# A fitted model's guesses for possibly hypothetical materials (not first-principles results)

With ML-r2SCAN, we obtain for the (110) surface of Th2ZrP4 [I-42d] an E_surf of 1.16 J m⁻².
With ML-r2SCAN, we obtain for the (203) surface plane of Lu7N9 [C2/m, No. 12] an E_surf of 1.16 J m⁻².
Calculations on the (010) surface of Nd2MgNiO6 [Imm2] with ML-r2SCAN yield an E_surf of 1.49 J m⁻².
Calculations on the (010) surface plane of Ta8Ti7SrC16 [P-1, No. 2] with ML-r2SCAN yield an E_surf of 1.30 J m⁻².
Calculations on the (0001) surface plane of Mo2NaKTe4 [P-3m1, No. 164] with ML-r2SCAN+rVV10 yield an E_surf of 0.54 J m⁻².
With ML-r2SCAN, we obtain for the (100) surface plane of AgYSr2 [P4mm, No. 99] an E_surf of 0.61 J m⁻².
With ML-r2SCAN+rVV10, we obtain for the (011) surface plane of VAgRb2Se4 [Fddd, No. 70] an E_surf of 0.23 J m⁻².
Calculations on the (121) surface plane of Ir2SrP2 [Pnma, No. 62] with ML-r2SCAN yield an E_surf of 1.03 J m⁻².
Calculations on the (110) surface plane of PdGa2 [I4/mcm, No. 140] with ML-r2SCAN yield an E_surf of 0.91 J m⁻².
Calculations on the (201) surface plane of RaSb2O4 [P42/mbc, No. 135] with ML-r2SCAN yield an E_surf of 0.31 J m⁻².
Calculations on the (001) surface plane of Al4MnZnSe8 [C2, No. 5] with ML-r2SCAN yield an E_surf of 0.59 J m⁻².
With ML-PBEsol, we obtain for the (21-31) surface plane of Cu3BaB2 [P6/mmm, No. 191] an E_surf of 0.69 J m⁻².